Estimated by a model fitted to DFT

SrRuO3(010) on orthorhombic perovskite BaTiO3(010) by ML-predicted r²SCAN+rVV10 (remark: this method failed a lab check: work of separation) -> ideal work of separation 1.83 J/m^2
RhTe(10-11) on Cu3Al(100) by ML-predicted r²SCAN+rVV10 -> ideal work of separation 2.09 J/m^2